Estimates for ideal, clean interfaces

Nb$_{4}$N$_{5}$(001)/CaTe(100) interface | surrogate r2SCAN+rVV10 (remark: this method failed a lab check: work of separation) | interfacial work of separation: 0.73 J m-2
Fm-3m Mg2Si(111) on R-3c Ga2O3(0001) | surrogate r2SCAN+rVV10 | interfacial work of separation: 1.84 J m-2
Ir$_{3}$Ge$_{7}$(100)/TmOI(001) interface | surrogate r2SCAN+rVV10 (remark: this method failed a lab check: work of separation) | interfacial work of separation: 0.42 J m-2
Zn(0001)/PdHg(101) interface | surrogate r2SCAN+rVV10 | interfacial work of separation: 1.73 J m-2
Sn(101)/ZnCl$_{2}$(100) interface | surrogate r2SCAN+rVV10 (remark: this method failed a lab check: work of separation) | interfacial work of separation: 0.5 J m-2
hexagonal NbN(10-12)/BaZnOS(010) interface | surrogate r2SCAN+rVV10 (remark: this method failed a lab check: work of separation) | interfacial work of separation: 1.34 J m-2
LiCoO2(10-14)/tetragonal HfO2(001) | surrogate r2SCAN+rVV10 | interfacial work of separation: 1.07 J m-2
Cmcm Gd3NbO7(010) on I4/mmm Ba4As2O(001) | surrogate r2SCAN+rVV10 | interfacial work of separation: 0.78 J m-2
Ce(001) bonded to SnO2-terminated BaSnO$_{3}$(001) (cubic perovskite structure) | surrogate r2SCAN+rVV10 (remark: this method failed a lab check: a work of adhesion's change between two substrates) | interfacial work of separation: 2.97 J m-2
CuAl$_{2}$(211)/ThSe(100) interface | surrogate r2SCAN+rVV10 | interfacial work of separation: 1.69 J m-2
Cu$_{2}$SnTe$_{3}$(101)/TiTe$_{2}$(0001) interface | surrogate r2SCAN+rVV10 | interfacial work of separation: 0.39 J m-2
Au(111)/TaGe$_{2}$(10-10) interface | surrogate r2SCAN+rVV10 | interfacial work of separation: 2.49 J m-2
MnAs(10-10)/ZnSnF$_{6}$(01-12) interface | surrogate r2SCAN+rVV10 (remark: this method failed a lab check: work of separation) | interfacial work of separation: 0.58 J m-2
Fm-3m HfC(100) on R-3m KSmS2(10-11) | surrogate r2SCAN+rVV10 (remark: this method failed a lab check: work of separation) | interfacial work of separation: 0.45 J m-2
Co(0001) bonded to MgTiO$_{3}$(10−14) (ilmenite structure) | surrogate r2SCAN+rVV10 (remark: this method failed a lab check: a work of adhesion's change between two substrates) | interfacial work of separation: 1.21 J m-2
Ni$_{3}$Sn$_{4}$(20-1)/NaHoS$_{2}$(10-11) interface | surrogate r2SCAN+rVV10 (remark: this method failed a lab check: work of separation) | interfacial work of separation: 0.97 J m-2